Estimates for ideal, clean interfaces

ML-r²SCAN+rVV10 run on CuPd(110) on C(111) (diamond structure) (remark: this method failed its lab check) finished: work of separation = 1.83 J/m²
ML-r²SCAN+rVV10 run on P6/mmm ThIr5(0001) on R-3c Al2O3(0001) (remark: this method failed a lab check: work of separation) finished: work of separation = 2.11 J/m²
ML-r²SCAN+rVV10 run on Fm-3m YSe(100) on R-3c Al2O3(0001) (remark: this method failed a lab check: work of separation) finished: work of separation = 1.37 J/m²
ML-r²SCAN+rVV10 run on Fm-3m SnTe(110) on C2/m BaBiO3(010) finished: work of separation = 0.92 J/m²
ML-r²SCAN+rVV10 run on Ag3PS4(100)/CaO(100) finished: work of separation = 0.71 J/m²
ML-r²SCAN+rVV10 run on HfH2(112)/Hf(10-11) finished: work of separation = 2.95 J/m²
ML-r²SCAN+rVV10 run on Gd2BiO2(001)/Pt2Si(100) finished: work of separation = 2.88 J/m²
ML-r²SCAN+rVV10 run on trigonal La2O3(01-11)/NaInSe2(01-12) finished: work of separation = 0.79 J/m²